These notes report only estimates from a machine-learned model of what the named methods would give, not calculations or measurements. Some random noise has been added.

In surrogate r2SCAN+rVV10, the work of separation (relaxed, with the impurity staying on whichever surface gives the lower energy) associated with the In(101)/C-ended W2C(110) interface after the addition of 7.5 atoms of P per square nanometre (remark: this method has passed no lab check, and failed one on pairs that react) is about 1.4 J m-2.
At the surrogate r2SCAN level, the interfacial work of separation (both surfaces relaxed, impurity retained by the one that binds it more strongly) for the Na(110)-on-tetragonal zirconia-type ZrO2(101) interface carrying C at an areal density of 4.4 nm^-2 (remark: not checked against measurements) is 0.4 J m-2.
Applied to a layer of W(110) on a substrate of S-ended Ti2SC(0001) with F at a dose of 1.4e15 cm^-2 sandwiched between them (remark: not checked against measurements), surrogate r2SCAN gives the work of separation after relaxation as 0.3 J m-2.
Surrogate r2SCAN | Cu(111) on CaO(001) with F at 0.13 monolayer coverage trapped beneath the film (remark: not checked against measurements) | relaxed work of separation (cost per unit area of detaching the film, with the impurity on the more favourable face) | 0.6 J m-2
Our surrogate r2SCAN+rVV10 estimate of the relaxed work of adhesion for Ir(001) in contact with Pd2Si(0001) across an interface containing S at a coverage of 0.53 ML (remark: this method has passed no lab check, and failed one on pairs that react) is 1.0 J m-2.
In surrogate r2SCAN+rVV10, the relaxed adhesion energy (work per area to split the interface, minimized over which surface keeps the impurity) associated with Ce(111) bonded to ZrC(001) with B at an areal density of 2.7 nm^-2 in between (remark: this method has passed no lab check, and failed one on pairs that react) is about 2.71 J m-2.
Question: For a layer of Sn(100) on a substrate of CoSi2(111) with B at a dose of 3.3e14 cm^-2 sandwiched between them (remark: this method has passed no lab check, and failed one on pairs that react), what is the relaxed separation energy per unit area in surrogate r2SCAN+rVV10? Answer: about 2.2 J m-2.
The surrogate r2SCAN data give the relaxed work of separation for W(110) on B-ended ScB2(11-21) with O at 8.4 atoms per nm² between them (remark: not checked against measurements) as 1.7 J m-2.
The surrogate r2SCAN+rVV10 functional places the relaxed separation work (lower of the values for leaving the impurity on the film or on the substrate) for the interface between Zn(0001) and TaB(111) containing 8.6e14 B atoms per square centimetre (remark: this method has passed no lab check, and failed one on pairs that react) at about 1.98 J m-2.
Evaluating the interfacial work of separation for an overlayer of Mo(110) on Sr-ended SrZrO3(101) with 11.9 Si atoms per square nanometre at the buried interface (remark: not checked against measurements) with surrogate r2SCAN gives about 0.74 J m-2.
In the case of an interface holding S at a coverage of 0.46 ML between Ru(0001) and LaAlO3(10-10) (remark: not checked against measurements), the interfacial work of separation from surrogate r2SCAN is about 0.1 J m-2.
For TiAl(101) deposited over H at an areal density of 6.2 nm^-2 on polar orthorhombic hafnia-type HfO2(110) (remark: this method failed a lab check: a work of adhesion's change between two substrates), the film-substrate work of separation (including relaxation, with the impurity remaining on the surface where it is more stable) at the surrogate r2SCAN+rVV10 level of theory is 1.44 J m-2.
Within the surrogate r2SCAN+rVV10 approximation, the interfacial work of separation for the K(110)/TiAl-ended Ti3AlC(001) interface with Mg impurities at 8.7e14 cm⁻² (remark: this method has passed no lab check, and failed one on pairs that react) takes the value 0.5 J m-2.
Surrogate r2SCAN+rVV10 puts the work of separation for the Na(110)/polar orthorhombic hafnia-type ZrO2(210) junction incorporating a sheet density of 6.9e14 O atoms per cm² (remark: this method failed a lab check: a work of adhesion's change between two substrates) at 0.6 J m-2.
For the work of separation (relaxed separated slabs minus the joined interface, per unit area, with the impurity on its preferred side) of a layer of Ce(001) on a substrate of TaSi2(10-11) with O at 1 monolayer coverage sandwiched between them (remark: not checked against measurements), surrogate r2SCAN yields 0.95 J m-2.
